Surrogate-model predictions for real and hypothetical materials (not simulated directly):

an ML model of a learned potential run on glassy Mg16Se84 (at.%) finished: volumetric mass density = 4.0 g/cm³
an ML model of a learned potential run on glassy Sb35Se15S50 (at.%) finished: volumetric mass density = 4.3 g/cm³
an ML model of a learned potential run on glassy (Ga2O3)0.515(SrO)0.485 finished: volumetric mass density = 4.2 g/cm³
an ML model of a learned potential run on amorphous As48Si11Te25Se16 finished: volumetric mass density = 4.5 g/cm³